These calculated values have been blurred a little, so none is exact

Formula	Symmetry	System	Functional	Remark	Result
hexagonal GaN	-	N interstitial next to substitutional S on the N site	approximate HSE	the host may rearrange around S_N–N_i(+2)	pairing energy for (S_N–N_i)[2+] from S_N[+] + N_i[+] (positive means attraction) -2.15 eV
rhombohedral LaAlO3	R-3c	Ca on La's site next to Mg on Al's site	approximate HSE	-	pairing energy for neutral defects (positive means attraction) 0.2 eV
4H-SiC	P63mc	N on C's site next to N on C's site	approximate HSE	-	pairing energy for EF = Ev + Eg/2 (positive means attraction) -0.05 eV
c-Si	-	substitutional Te dopant next to a substitutional Al dopant	approximate HSE	-	pairing energy for (Al_Si–Te_Si)[0] from Al_Si[-] + Te_Si[+] (positive means attraction) 1.1 eV